Machine-learning estimates, not calculations

Calculations on interstitial Co next to a N interstitial in silicon with ML-estimated HSE06 yield a binding energy in the neutral charge state of 1.79 eV.
Calculations on Ca substituting for In paired with a vacant In site at nearest-neighbour distance in bixbyite In2O3 (Ia-3) with ML-predicted HSE06 yield an association energy for Ca_In(-1) + v_In(0) → Ca_In–v_In(-1) of 0.55 eV.
With estimated HSE06, we obtain for substitutional Ti on the B site next to substitutional La on the B site in h-BN a pair binding energy (La_B(0) + Ti_B(+1) → La_B–Ti_B(+1)) of 0.96 eV.
With surrogate HSE06, we obtain for S at a site normally held by C in the first coordination shell of As on the Si sublattice in 4H-SiC (P63mc) a binding energy (positive if they attract) (As_Si(+1) + S_C(+1) → As_Si–S_C(+2)) of -0.21 eV.
With ML-predicted HSE06, we obtain for an extra Be atom between lattice sites and a single Zn atom replacing Sn on neighbouring sites in rutile SnO2 a binding energy at E_F = the valence band's top of 0.39 eV.
With ML-estimated DFT-HSE06, we obtain for the complex formed by a manganese dopant on an aluminum site and an interstitial vanadium atom in AlN (aluminum nitride) a binding energy of the complex for neutral pair from neutral constituents (> 0 is attractive) of 3.41 eV.
With ML-predicted DFT-HSE06, we obtain for vanadium in an interstitial position next to a Li-for-Zn substitution in GaInO4Zn (P2/m, #10) (alloy with ordered site occupancy) an Eb (positive means attraction) for (Li_Zn–vanadium_i)[0] formed from Li_Zn[-] + vanadium_i[+] of 0.88 eV.
With surrogate HSE06, we obtain for a complex of a C atom occupying a N site and Ti in place of one Ga atom in hexagonal GaN an equilibrium binding energy at the conduction band's bottom of 0.41 eV.
Calculations on Te on O's site next to interstitial Ni in polar orthorhombic HfO2 (Pca21) with surrogate HSE06 yield a defect-pair binding energy for Te_O(-2) + Ni_i(-2) → Te_O–Ni_i(-4) of 0.6 eV.
With ML-predicted HSE06, we obtain for one F atom in place of a host O atom and a single Be atom replacing Zr side by side in monoclinic ZrO2 an energy lowering upon pairing, Be_Zr(+1) + F_O(+1) → Be_Zr–F_O(+2) of 0.33 eV.
Calculations on the 1NN complex of a single C atom replacing Si with Zr on the Si sublattice in hafnon, HfSiO4 with ML-HSE06 yield a binding energy (positive if they attract) (C_Si(+2) + Zr_Si(0) → C_Si–Zr_Si(+2)) of 0.6 eV.
With estimated HSE06, we obtain for substitutional tellurium on the oxygen sublattice beside gallium substituting for germanium in α-quartz GeO2 (P3121) a binding energy in the neutral charge state of 2.24 eV.
Calculations on the 1NN complex of a single N interstitial with the P-on-Si substitution in α-quartz SiO2 with estimated HSE06 yield a binding energy when E_F lies at the valence band's top of -1.98 eV.
Calculations on N replacing a Ge atom next to a F interstitial in SiGe, ordered as zinc blende (the real alloy is random) with ML-estimated HSE06 yield an energy released by the reaction N_Ge(-1) + F_i(-1) → N_Ge–F_i(-2) of 0.34 eV.
Calculations on the first-neighbour pair formed by interstitial Ni and a single Be interstitial in fluorite CaF2 with ML-predicted HSE06 yield a neutral complex dissociation energy of 0.46 eV.
With estimated HSE06, we obtain for the P_Al-Y_Al complex in corundum (Al2O3) a complex binding energy for total charge 0 of 0.47 eV.
Calculations on the Mn_Hf-Na_i pair in HfZrO4 (Pc) (an ordered alloy) with ML-estimated HSE06 yield a binding energy (positive if they attract) (between neutral defects) of 3.99 eV.
Calculations on the O monovacancy immediately neighbouring the Zn interstitial in wurtzite ZnO with estimated HSE06 yield a binding energy of the complex formed via v_O(+2) + Zn_i(+2) → v_O–Zn_i(+4) of -1.57 eV.
With surrogate HSE06, we obtain for the 1NN complex of the Na interstitial with Te on the As sublattice in zinc-blende GaAs a binding energy for E_F pinned at the conduction band's bottom of -0.14 eV.